These notes report only estimates from a machine-learned model of what the named methods would give, not calculations or measurements. Some random noise has been added.

The ML-predicted HSE06 value of the capture energy (drop in energy on adding one neutral interstitial to the neutral cluster) for one Li atom in an interstitial position bound to a vacant site bordered by four C in substitutional positions in silicon is about 2.7 eV.
In the case of the nearest-neighbour pair of Au at a site normally held by Ge and substitutional C on the Si site in SiGe, the binding energy (energy released when two neutral defects form a neutral pair) from ML-predicted HSE06 is 0.1 eV.
In the ML-predicted HSE06 description of a pair of adjacent defects in silicon comprising O substituting for Si and Ta at a site normally held by Si, the binding energy (separated minus paired, all defects neutral) is about 2.83 eV.
Based on ML-predicted HSE06, the neutral-state binding energy for the Hf_Si substitutional defect next to Na on the Ge sublattice in SiGe (F-43m) is estimated at 2.8 eV.
Using ML-predicted HSE06, we find that the total vacancy-dopant binding energy for a monovacancy with two N and one Si substituted in its first shell in germanium (remark: all defects neutral) is about 3.4 eV.
